Rough figures, taken from calculations and perturbed at random

Crystal  Space group  System  Method  Result
o-HfO2  Pca21  substitutional magnesium impurity at the hafnium site next to a substitutional titanium impurity at the hafnium site  approximate HSE06 hybrid DFT  binding energy (positive if they attract) (Mg_Hf(-2) + Ti_Hf(0) → Mg_Hf–Ti_Hf(-2)) -0.15 eV
ZrO2  P21/c  Pd_i diffusion, monoclinic, doubly positive  approximate HSE06 hybrid DFT  migration barrier (within the (1 0 0) plane) 3.53 eV
C  Fd-3m  aluminum at a substitutional site next to aluminum at a substitutional site  approximate HSE06 hybrid DFT  binding energy (positive if they attract) (Al_C(-1) + Al_C(-1) → Al_C–Al_C(-2)) -3.74 eV
4H-SiC  -  substitutional oxygen impurity at the carbon site next to the hydrogen interstitial  approximate HSE06 hybrid DFT  binding energy (positive if they attract) (O_C(+2) + H_i(-1) → O_C–H_i(+1)) 2.14 eV